Surrogate-model predictions

1. FeGa3(101) [P42/mnm] on a GaN(110) [F-43m] substrate: ML-predicted r²SCAN+rVV10 work of separation 2.25 J/m²
2. PdHg(101) [P4/mmm] on a Si2N2O(110) [Cmc21] substrate: ML-predicted r²SCAN+rVV10 (remark: this method failed a lab check: work of separation) work of separation 1.28 J/m²
3. Cr3Si(111) [Pm-3n] on a Ta2N(0001) [P-31m] substrate: ML-predicted r²SCAN+rVV10 work of separation 6.04 J/m²
4. Pbcn MgTe2O5(001) on P42/nmc HfO2(001): ML-predicted r²SCAN+rVV10 work of separation 0.49 J/m²
5. LiPd(0001) [P-6m2] on a Be(0001) [P63/mmc] substrate: ML-predicted r²SCAN+rVV10 work of separation 3.29 J/m²
6. WN(10-10) [P-6m2] on a GaO2H(100) [Pnma] substrate: ML-predicted r²SCAN+rVV10 (remark: this method failed a lab check: work of separation) work of separation 1.21 J/m²
7. Cu(111) [Fm-3m] on a CaF2(110) [Fm-3m] substrate: ML-predicted r²SCAN+rVV10 (remark: this method failed a lab check: work of separation) work of separation 0.47 J/m²
8. C2/c Cu6Sn5(100) on P-6m2 LiPd(0001): ML-predicted r²SCAN+rVV10 work of separation 2.34 J/m²